N-Si-C-B glass (29 at.% Si, 18 at.% C and 13 at.% B, balance N, density 2.525 g/cm³) by ML-r2SCAN (remark: a learned potential made the glass) → zero-frequency dielectric constant 8